monoclinic SiOS [#5], (30-1) surface plane, from the bulk band edges by ML-HSE06 => ionisation energy 8.32 eV
rhombohedral Sr6YAl(BO3)6 [#148], (10-11) surface plane, from the bulk band edges by ML-HSE06 => ionisation energy 7.25 eV
cubic Tb16IrP15 [#229], (111) surface plane, from the bulk band edges by ML-HSE06 (remark: 4f levels left out) => ionisation energy 3.97 eV
hexagonal Ca3FeN3 [#176], (0001) surface plane, from the bulk band edges by ML-r2SCAN => ionisation energy 3.01 eV
SrHg2P2 [P-3m1], (0001) surface, from the bulk band edges by ML-r2SCAN => ionisation energy 4.53 eV
triclinic C18H6F10 [#2], (001) surface plane, from the bulk band edges by ML-HSE06 => ionisation energy 6.71 eV
tetragonal CaHg2CdS4 [#121], (102) surface plane, from the bulk band edges by ML-HSE06 => ionisation energy 6.41 eV
tetragonal Mg2AuAlSe4 [#121], (211) surface plane, from the bulk band edges by ML-r2SCAN+rVV10 => ionisation energy 6.10 eV
rhombohedral TlGa3(BO3)4 [#167], (11-20) surface plane, from the bulk band edges by ML-r2SCAN+rVV10 => ionisation energy 8.30 eV
cubic Na4(SO4)Te [#198], (100) surface plane, from the bulk band edges by ML-r2SCAN => ionisation energy 4.71 eV
cubic Ra2MgMoO6 [#225], (110) surface plane, from the bulk band edges by ML-HSE06 => ionisation energy 6.72 eV
rhombohedral FeMnO3 [#148], (01-12) surface plane, from the bulk band edges by ML-r2SCAN+U => ionisation energy 5.32 eV
monoclinic CuInZrSe3 [#11], (101) surface plane, from the bulk band edges by ML-HSE06 => ionisation energy 4.81 eV
tetragonal ZnZr(PO4)2 [#119], (103) surface plane, from the bulk band edges by ML-r2SCAN => ionisation energy 8.29 eV
trigonal SrBe2P2 [#164], (10-11) surface plane, from the bulk band edges by ML-HSE06 => ionisation energy 3.78 eV
monoclinic C8H10Cl2AgN4O2 [#15], (100) surface plane, from the bulk band edges by ML-r2SCAN+rVV10 => ionisation energy 5.36 eV
orthorhombic NaZnVO4 [#63], (010) surface plane, from the bulk band edges by ML-r2SCAN => ionisation energy 7.72 eV
monoclinic SrTe2F10 [#15], (100) surface plane, from the bulk band edges by ML-HSE06 => ionisation energy 8.66 eV
Ba2FeCrO5 [Cm], (110) surface, from the bulk band edges by ML-HSE06 => ionisation energy 4.52 eV
rhombohedral GaRuO3 [#148], (01-12) surface plane, from the bulk band edges by ML-r2SCAN => ionisation energy 4.83 eV
Ba2MgH6 [P-3m1], (0001) surface, from the bulk band edges by ML-HSE06 => ionisation energy 4.01 eV
cubic LaPdSb [#216], (100) surface plane, from the bulk band edges by ML-HSE06 => ionisation energy 3.68 eV
Be27PoS26 [P3m1], (01-12) surface, from the bulk band edges by ML-r2SCAN => ionisation energy 5.36 eV
rhombohedral ScGaO2 [#160], (11-20) surface plane, from the bulk band edges by ML-HSE06 => ionisation energy 4.14 eV